These calculated values have been blurred a little, so none is exact

We ran approximate HSE06 on Cl on O's site next to a vacancy of O in wurtzite ZnO and found that its complex binding energy, Cl_O(+1) + v_O(0) → Cl_O–v_O(+1) is -0.19 eV.
We ran approximate HSE06 on one F atom in place of a host O atom immediately neighbouring a single Ca atom replacing Al in α-Al2O3 and found that its association energy for Ca_Al(-1) + F_O(-1) → Ca_Al–F_O(-2) is 0.58 eV.
We ran approximate HSE06 on a nearest-neighbor pair of a Zr atom occupying a Hf site and Si on the Hf site in m-HfO2 and found that its neutral binding energy is 0.49 eV.
When the N_Si-Zn_Si pair in Si-I is calculated with approximate HSE06, the neutral binding energy is 2.32 eV.
We ran approximate HSE06 on the Zn-on-In substitution in the first coordination shell of an empty P lattice site in zinc-blende InP and found that its binding energy of the neutral pair is 1.84 eV.
We ran approximate HSE06 on P on the N sublattice with C substituting for N as its nearest neighbour in wurtzite GaN and found that its binding energy (positive if they attract) (between neutral defects) is 0.03 eV.
We ran approximate HSE06 on a complex of Mg substituting for Ga and B substituting for Ga at nearest-neighbour separation in zinc-blende GaAs (space group F-43m) and found that its binding energy (positive if they attract) (between neutral defects) is -0.63 eV.
We ran approximate HSE06 on Ca on Al's site next to a vacancy of N in wurtzite AlN (space group P63mc) and found that its binding energy of the complex formed via Ca_Al(0) + v_N(+2) → Ca_Al–v_N(+2) is 3.05 eV.